Machine-learning estimates, not calculations

compound; functional; remark; interface separation energy [J/m²]
P-6m2 MoC(10-11) on Cmcm InI(111); surrogate r²SCAN+rVV10; this method failed a lab check: work of separation; 1.2
Ti(101̄0) deposited on PbBr₂(001); surrogate r²SCAN+rVV10; this method failed a lab check: work of separation; 1.87